# Predictions of a model fitted to DFT for possibly hypothetical materials (not simulated directly)

Formula  Symmetry  Functional  ωp [eV]
tetragonal LaRhAl4Ni2  P4/mmm, no. 123  ML-r²SCAN  4.6